Calculated results with some random noise added

We ran approximate HSE06 on a carbon–vacancy defect pair (C_N–V_N) in 2H-AlN and found that its charge-state transition level (+2/+1) referenced to the VBM is 0.83 eV.
We ran approximate HSE06 on an aluminum–yttrium defect pair (Al_Hf–Y_Hf) in HfO₂ (hafnium oxide) (space group Pca2₁) and found that its charge-state transition level (0/-2) referenced to the VBM is 1.74 eV.